Calculated results with some random noise added

1. rhombohedral YOF, Li_int carrying total charge +1: approximate r2SCAN (remark: The lowest form's or the saddle's largest moves, in the smaller cell and then in HSE06, add up to over 0.8 Å, so HSE06's value is less sure) migration barrier (within the (0 0 1) plane) 2.1 eV
2. Al2O3 (R-3c), Pd migration by the interstitial mechanism, corundum, charge 0: approximate HSE06 energy barrier for diffusion (excluding formation) (within the (0 0 1) plane) 1.42 eV
3. TiN, Si_Ti-V_Ti pair, rock-salt: approximate r2SCAN (remark: The lowest form has the vacancy as far from the guest as the definition allows, so they may repel, and be kept together only by the definition) migration energy (in all three dimensions) 3.62 eV
4. C, Ga atom at an interstitial site in the +1 charge state, diamond-cubic: approximate r2SCAN activation energy for migration (along [0 1 1]) 3.4 eV
5. zinc-blende ZnTe, Si(Zn) diffusing via V(Zn) in the 0 charge state: approximate HSE06 migration barrier (in all three dimensions) 1.68 eV
6. ZnS, O_S with a neighbouring V_S with charge 0, zinc-blende: approximate r2SCAN energy barrier for diffusion (excluding formation) (in all three dimensions) 2.85 eV
7. CaF2 (Fm-3m), vacancy-mediated In diffusion, fluorite-type, on Ca's site, paired with a vacancy of Ca, charge -1: approximate r2SCAN kinetic barrier to long-range diffusion (in all three dimensions) 2.16 eV
8. HfO2 (Pca21), Zr migration by the interstitial mechanism, polar orthorhombic, charge +2, unpaired electrons: 2: approximate HSE06 (remark: The search reached its limit of time before it had tried every likely hop, so a lower path is likelier than usual; r2SCAN's barrier changed by +0.51 eV from the smaller supercell to the larger, so it may not be converged in the cell's size; If the spin changes on the way, to 0 unpaired electrons, the barrier in r2SCAN could be as low as 2.00 eV; If the spin changes on the way, to 0 unpaired electrons, the barrier in HSE06 could be as low as 2.05 eV) diffusion barrier (within the (0 1 0) plane) 2.48 eV
9. HfSiO4 (I41/amd), interstitially diffusing Co in the +1 charge state, zircon-type, unpaired electrons: 2: approximate HSE06 (remark: By the program's test, r2SCAN's top is a crossing of two electronic states, and not a smooth saddle) migration energy (along [0 0 1]) 0.58 eV
10. LaAlO3 (R-3c), H migration by the interstitial mechanism, rhombohedral, charge -1: approximate r2SCAN migration energy (within the (0 0 1) plane) 1.13 eV
11. La2O3 (P-3m1), migration of interstitial Ge, hexagonal, charge 0: approximate HSE06 (remark: The lowest form's or the saddle's largest moves, in the smaller cell and then in HSE06, add up to over 0.8 Å, so HSE06's value is less sure) long-range migration barrier (within the (0 0 1) plane) 1.11 eV
12. bulk 2H-MoS2, Hf on interstitial sites carrying total charge 0: approximate HSE06 (remark: In r2SCAN a form with the displaced host atom further from the guest, or the host further rearranged, lies up to 0.3 eV below the lowest compact form; If the spin changes on the way, to 2 unpaired electrons, the barrier in r2SCAN could be as low as 1.14 eV) migration barrier (within the (0 0 1) plane) 1.19 eV